Estimated by a model fitted to DFT

Q: What does ML-estimated HSE06 give for Be_i^+2 in LiTaO3 (R3c) (rhombohedral)?
A: The kinetic barrier to long-range diffusion is 0.96 eV.

Task: estimate the ML-predicted HSE06 result for the first-neighbour pair formed by interstitial Be and Bi on the Si sublattice in silicon.
Answer: binding energy (positive if they attract) (Fermi level at the valence band's top) -0.6 eV

Task: estimate the surrogate HSE06 result for a complex of Ca replacing a Cd atom and F replacing a Te atom in zinc-blende CdTe.
Answer: energy gain upon Ca_Cd(0) + F_Te(+1) → Ca_Cd–F_Te(+1) 0.57 eV

Q: What does surrogate HSE06 give for the N_O–V_O complex carrying total charge +1 in ZrO2 (P42/nmc) (tetragonal)?
A: The diffusion barrier is 1.16 eV.

Task: estimate the ML-HSE06 result for a vacancy of O next to interstitial Na in bixbyite In2O3 (remark: shallow levels aren't counted).
Answer: (+3/+2) level measured from the valence band maximum 2.23 eV

Q: What does ML-HSE06 give for Mg substituting for In beside As in place of one In atom in zinc-blende InP?
A: The neutral-state association energy is 1.26 eV.

Task: estimate the estimated HSE06 result for B on the Si site paired with a F atom at an interstitial site in 4H-SiC.
Answer: energy gain upon B_Si(-1) + F_i(-1) → B_Si–F_i(-2) -0.52 eV

Q: What does estimated HSE06 give for the B_Ga-Cu_i complex in α-GaN (remark: shallow levels aren't counted)?
A: The thermodynamic +1/-1 level above the valence band is 2.97 eV.

Task: estimate the estimated HSE06 result for Be on the Al sublattice immediately neighbouring the O_i defect in sapphire (Al2O3).
Answer: complex binding energy for total charge 0 1.55 eV

Task: estimate the ML-estimated HSE06 result for a vacancy on the Zn sublattice next to one Ti atom in place of a host Ga atom in crystalline InGaZnO4, with Ga and Zn ordered in rows.
Answer: energy released by the reaction Ti_Ga(+1) + v_Zn(-2) → Ti_Ga–v_Zn(-1) 0.98 eV

Q: What does ML-predicted HSE06 give for the Be_Zr-V_Si pair in zircon, ZrSiO4 (remark: shallow levels aren't counted)?
A: The transition level above valence band (-3/-6) is 3.59 eV.

Task: estimate the ML-estimated HSE06 result for Zr at a site normally held by Si directly beside one Nb atom in place of a host Si atom in α-quartz SiO2.
Answer: binding energy, neutral complex from neutral partners 0.25 eV

Task: estimate the ML-estimated hybrid DFT (HSE06) result for interstitial Ni next to interstitial vanadium (V, which isn't a vacancy) in HfO2 (Pca21).
Answer: complex binding energy (Fermi level at the conduction band minimum, energy cost of separating the pair) 0.05 eV

Q: What does ML-estimated HSE06 give for a nearest-neighbor pair of S replacing an O atom and I substituting for O in β-Ga2O3?
A: The binding energy of the complex formed via I_O(+1) + S_O(+4) → I_O–S_O(+5) is -0.73 eV.

Q: What does ML-predicted HSE06 give for the Zn_i defect as a nearest neighbour of Y occupying one Zn site in wurtzite ZnO (remark: shallow levels aren't counted)?
A: The (+3/+2) level measured from the valence band maximum is 2.2 eV.

Q: What does surrogate HSE06 give for As on O's site next to Nb on Sn's site in rutile SnO2?
A: The binding energy (positive if they attract) (Fermi level at mid-gap) is 0.12 eV.